Machine-learning estimates, not calculations

## baddeleyite-type HfO2, K on Hf's site next to W on Hf's site
ML-estimated HSE06 results
remark: shallow levels aren't counted
(-3/-4) level measured from the valence band maximum: 5.67 eV

## BAs (F-43m), H in interstitial configuration in charge state -1, zinc-blende
ML-HSE06 results
rate-limiting migration barrier: 1.16 eV

## cuprite Cu2O, 1NN complex of a single Mg atom replacing Cu with one Ge atom in place of a host Cu atom
ML-predicted HSE06 results
remark: shallow levels aren't counted
ε(+1/0) above the valence band maximum: 1.18 eV

## cubic diamond (C), Ga on C's site next to interstitial O
ML-predicted HSE06 results
remark: shallow levels aren't counted
-1/-3 transition level relative to the CBM (downward): 0.48 eV